Machine-learning estimates, not calculations

surrogate r2SCAN+rVV10 predicts that Ti₆Ge₅(010) with a dititanium oxide (0001) overlayer has a work of separation W_sep of 4.29 J/m2.

surrogate r2SCAN+rVV10 predicts that dysprosium dihydride (111) with a Nb₃B₂(100) overlayer has a work of separation W_sep of 2.54 J/m2.

surrogate r2SCAN+rVV10 predicts that AuZn(100) with a ruthenium(101̄1) overlayer has a work of separation W_sep of 3.78 J/m2.

surrogate r2SCAN+rVV10 predicts that palladium(001) on a tantalum monoboride (101) substrate (remark: this method has passed no lab check, and failed one on pairs that react) has a work of separation W_sep of 4.22 J/m2.

surrogate r2SCAN+rVV10 predicts that lanthanum gallate (001) with an yttrium oxide (110) overlayer has a work of separation W_sep of 1.7 J/m2.

surrogate r2SCAN+rVV10 predicts that diiridium phosphide (111) with a rhodium silicide (111) overlayer has a work of separation W_sep of 4.39 J/m2.

surrogate r2SCAN+rVV10 predicts that lanthanum yttrium oxide (001) with an YAg(110) overlayer (remark: this method failed a lab check: work of separation) has a work of separation W_sep of 1.95 J/m2.

surrogate r2SCAN+rVV10 predicts that molybdenum(111) with a technetium(0001) overlayer has a work of separation W_sep of 4.6 J/m2.

surrogate r2SCAN+rVV10 predicts that ScRh₃(100) with a Cu₂SnTe₃(101) overlayer has a work of separation W_sep of 2.83 J/m2.

surrogate r2SCAN+rVV10 predicts that molybdenum monocarbide (101̄1) with an YRh₂(100) overlayer has a work of separation W_sep of 3.58 J/m2.

surrogate r2SCAN+rVV10 gives I41/amd Sn(100) on P4/mmm CuAu(110) a work of separation W_sep of 1.85 J/m2.

surrogate r2SCAN+rVV10 predicts that Im-3m Mo(100) on P4/nmm SmSF(001) (remark: this method failed a lab check: work of separation) has a work of separation W_sep of 2.2 J/m2.

surrogate r2SCAN+rVV10 predicts that P6/mmm SrPd5(10-10) on P6/mmm LaCu2(10-11) has a work of separation W_sep of 3.78 J/m2.

surrogate r2SCAN+rVV10 predicts that AlB2-type yttrium disilicide (101̄0) with a CuAu(101) overlayer has a work of separation W_sep of 2.39 J/m2.

surrogate r2SCAN+rVV10 gives protactinium(101) with a lanthanum monosulfide (100) overlayer a work of separation W_sep of 1.92 J/m2.

surrogate r2SCAN+rVV10 predicts that TiIr₃(111) with a TaIr₃(111) overlayer has a work of separation W_sep of 6.51 J/m2.

surrogate r2SCAN+rVV10 gives Li(110) on TaN(001) (rock salt structure) (remark: this method has passed no lab check, and failed one on pairs that react) a work of separation W_sep of 1.73 J/m2.

surrogate r2SCAN+rVV10 predicts that P4/mmm TiAl(101) on P63/mmc Ru(10-10) has a work of separation W_sep of 5.17 J/m2.

surrogate r2SCAN+rVV10 gives potassium tetrachloropalladate(II) (100) with a mercuric fluoride (111) overlayer a work of separation W_sep of 0.35 J/m2.

surrogate r2SCAN+rVV10 predicts that P4/mmm CoPt(100) on Pm-3m BaSnO3(100) (remark: this method failed a lab check: work of separation) has a work of separation W_sep of 2.22 J/m2.

surrogate r2SCAN+rVV10 predicts that Zr₅Al₃C(101̄0) with a pentaniobium trisilicide (110) overlayer has a work of separation W_sep of 3.48 J/m2.

surrogate r2SCAN+rVV10 predicts that sodium oxide (111) with a Pt₂B(0001) overlayer (remark: this method failed a lab check: work of separation) has a work of separation W_sep of 0.84 J/m2.

surrogate r2SCAN+rVV10 gives I-4 Zr3Te(101) on Fm-3m Th(110) a work of separation W_sep of 2.3 J/m2.

surrogate r2SCAN+rVV10 predicts that ferroelectric orthorhombic zirconia(210) with a CuBSe₂(101) overlayer has a work of separation W_sep of 1.08 J/m2.

surrogate r2SCAN+rVV10 predicts that Na₃OCl(100) with a NbIr₃(100) overlayer (remark: this method failed a lab check: work of separation) has a work of separation W_sep of 2.32 J/m2.

surrogate r2SCAN+rVV10 predicts that sodium telluride (111) with a Ti₂AlC(0001) overlayer (remark: this method failed a lab check: work of separation) has a work of separation W_sep of 1.11 J/m2.

surrogate r2SCAN+rVV10 predicts that Zr₃Ge(100) with a Ni₃Ge(100) overlayer has a work of separation W_sep of 4.56 J/m2.

surrogate r2SCAN+rVV10 gives P63/mmc V2GaC(0001) on Pbcn FeAl3Si2(001) a work of separation W_sep of 4.16 J/m2.

surrogate r2SCAN+rVV10 predicts that strontium pyroborate (001) with a magnesium silicide (110) overlayer has a work of separation W_sep of 0.91 J/m2.

surrogate r2SCAN+rVV10 gives Pnma SrTa2O6(001) on R-3m Sr3V2O8(01-12) a work of separation W_sep of 1.06 J/m2.

surrogate r2SCAN+rVV10 predicts that R-3m MgCN2(01-12) on C2/c BiVO4(11-1) has a work of separation W_sep of 0.49 J/m2.

surrogate r2SCAN+rVV10 gives Cmcm ZrSi2(021) on P6/mmm YB2(10-10) a work of separation W_sep of 3.85 J/m2.